## tungsten containing dissolved germanium at 850 kelvin
ML-DFT (r2SCAN) results
Gibbs energy of GB segregation: -1.48 eV